Na2Cd3S6 [R-3c] by ML-r²SCAN+rVV10 => formation energy -0.7 eV per atom